Rough figures, taken from calculations and perturbed at random

According to approximate HSE06 hybrid DFT, the (Hf_Al–Ge_Al) defect complex in aluminum nitride (AlN) has an Eb (Ge_Al⁻¹ + Hf_Al⁰ → (Ge_Al-Hf_Al)⁻¹, energy released on pairing) of 1.63 eV.
According to approximate HSE06 hybrid DFT, the (Fe_i–Al_Si) defect complex in silicon (Si) (remark: at or just beyond a band edge in HSE06) has a (-1/0) CTL above the VBM of 1.26 eV.